compound	symmetry	functional	remark	first-order pressure coefficient of the electronic gap [meV/GPa]
Ga2Cu3W3S3O18	P2_1/c	ML-r²SCAN	-	1
Na4WO5	P-1	ML-r²SCAN	-	13
SrCoB2O5	C2	ML-r²SCAN	-	-8
LaBiTe3H3SO8	P-1	ML-r²SCAN+rVV10	-	-89
Tl4Ta2S11	P-1	ML-r²SCAN+rVV10	-	-80
Li3CoCuPN4	C2/m	ML-r²SCAN	-	-6
SrPbSeS	P4/mmm	ML-r²SCAN+rVV10	-	-46
PtSeS	P21/m	ML-r²SCAN+rVV10	-	-216
Zn3(VO)2(PO4)4	Fmm2	ML-r²SCAN	-	-3
HoCrSe3	Pnma	ML-r²SCAN+U	4f levels left out	-16
LiCdScCl6	P-31c	ML-r²SCAN+rVV10	-	-48